Estimates for ideal, clean interfaces

According to ML-estimated r2SCAN+rVV10, V(110) on LaScO3(100) (orthorhombic perovskite structure) (remark: this method failed a lab check: a work of adhesion's change between two substrates) has an interfacial work of separation of 2.49 J m⁻².
At the ML-estimated r2SCAN+rVV10 level, Pd3Sn(111) [Pm-3m] on FeNi3(111) [Pm-3m] shows an interfacial work of separation of 3.39 J m⁻².
According to ML-estimated r2SCAN+rVV10, TmAu(110) [Pm-3m] on FeAl6(111) [Cmcm] has an interfacial work of separation of 2.39 J m⁻².
At the ML-estimated r2SCAN+rVV10 level, YNi2(111) [Fd-3m] on HfB2(10-11) [P6/mmm] shows an interfacial work of separation of 3.44 J m⁻².
According to ML-estimated r2SCAN+rVV10, Ag(100) [Fm-3m] on PbClF(001) [P4/nmm] (remark: this method failed a lab check: work of separation) has an interfacial work of separation of 0.46 J m⁻².
At the ML-estimated r2SCAN+rVV10 level, Ir(100) [Fm-3m] on MoP(0001) [P-6m2] shows an interfacial work of separation of 6.63 J m⁻².
According to ML-estimated r2SCAN+rVV10, AgCd2GaS4(100) [Pmn21] on Ag3PS4(100) [Pmn21] has an interfacial work of separation of 0.67 J m⁻².
At the ML-estimated r2SCAN+rVV10 level, Th2N2Te(101) [I4/mmm] on RbDyS2(0001) [R-3m] shows an interfacial work of separation of 0.75 J m⁻².
At the ML-estimated r2SCAN+rVV10 level, Nb5B6(010) [Cmmm] on MgPd(111) [Pm-3m] shows an interfacial work of separation of 3.59 J m⁻².
According to ML-estimated r2SCAN+rVV10, Cu2SnTe3(101) [Imm2] on PbS(111) [Fm-3m] (remark: this method failed a lab check: work of separation) has an interfacial work of separation of 0.4 J m⁻².
According to ML-estimated r2SCAN+rVV10, Nb2Se(100) [C2/m] on TiRe(110) [Pm-3m] has an interfacial work of separation of 3.37 J m⁻².
According to ML-estimated r2SCAN+rVV10, P63/mmc Ti3AlC2(0001) on I41/amd WB(001) has an interfacial work of separation of 5.3 J m⁻².
According to ML-estimated r2SCAN+rVV10, Al(100) [Fm-3m] on Hf2S(0001) [P63/mmc] has an interfacial work of separation of 3.61 J m⁻².
According to ML-estimated r2SCAN+rVV10, Pt(111) [Fm-3m] on Mo2C(111) [Pbcn] has an interfacial work of separation of 4.57 J m⁻².
At the ML-estimated r2SCAN+rVV10 level, Nb4N5(001) [I4/m] on TiB(001) [Pnma] shows an interfacial work of separation of 3.55 J m⁻².
At the ML-estimated r2SCAN+rVV10 level, SrHg(111) [Pm-3m] on HfSe2(0001) [P-3m1] (remark: this method failed a lab check: work of separation) shows an interfacial work of separation of 1.04 J m⁻².
According to ML-estimated r2SCAN+rVV10, Co(110) [Fm-3m] on WSi2(001) [I4/mmm] has an interfacial work of separation of 4.1 J m⁻².
According to ML-estimated r2SCAN+rVV10, Pm-3m MgAu(111) on C2/m TiO(20-1) has an interfacial work of separation of 1.98 J m⁻².
At the ML-estimated r2SCAN+rVV10 level, Ru(0001) on GaN(10−10) (wurtzite structure) (remark: this method failed its lab check) shows an interfacial work of separation of 2.57 J m⁻².
According to ML-estimated r2SCAN+rVV10, Ba3As2O8(01-12) [R-3m] on MgWO4(010) [P2/c] has an interfacial work of separation of 0.69 J m⁻².
At the ML-estimated r2SCAN+rVV10 level, ZrW2(111) [Fd-3m] on CdTe(111)A [F-43m] (remark: this method failed a lab check: work of separation) shows an interfacial work of separation of 2.25 J m⁻².
According to ML-estimated r2SCAN+rVV10, GeTe(11-20) [R3m] on CdSe(110) [F-43m] has an interfacial work of separation of 0.66 J m⁻².
At the ML-estimated r2SCAN+rVV10 level, Bi(0001) [R-3m] on PdS2(001) [Pbca] (remark: this method failed a lab check: work of separation) shows an interfacial work of separation of 0.4 J m⁻².
According to ML-estimated r2SCAN+rVV10, LaSb(100) [Fm-3m] on Tc(0001) [P63/mmc] has an interfacial work of separation of 2.35 J m⁻².
According to ML-estimated r2SCAN+rVV10, baddeleyite-structured ZrO2(001) with a Mo(110) overlayer (remark: this method failed a lab check: a work of adhesion's change between two substrates) has an interfacial work of separation of 2.23 J m⁻².
At the ML-estimated r2SCAN+rVV10 level, TiN(100) [Fm-3m] on Ta2C(10-10) [P-3m1] shows an interfacial work of separation of 3.47 J m⁻².
At the ML-estimated r2SCAN+rVV10 level, I4/mmm Dy2O2Te(102) on I4/mmm BaO2(001) shows an interfacial work of separation of 0.81 J m⁻².
At the ML-estimated r2SCAN+rVV10 level, PrN(100) [Fm-3m] on SnO2(100) [P42/mnm] shows an interfacial work of separation of 1.19 J m⁻².
At the ML-estimated r2SCAN+rVV10 level, Cs2TeCl6(110) [Fm-3m] on ScNiSb(110) [F-43m] shows an interfacial work of separation of 1.46 J m⁻².
At the ML-estimated r2SCAN+rVV10 level, TmMg(100) [Pm-3m] on AlGaN2(110) [Pmc21] [wurtzite (10-10)] (remark: this method failed a lab check: work of separation) shows an interfacial work of separation of 2.97 J m⁻².
According to ML-estimated r2SCAN+rVV10, Fm-3m Ag(100) on C2/m Gd3BiO3(100) (remark: this method failed a lab check: work of separation) has an interfacial work of separation of 1.16 J m⁻².
At the ML-estimated r2SCAN+rVV10 level, Rh2P(110) [Fm-3m] on RhSi(110) [P213] shows an interfacial work of separation of 3 J m⁻².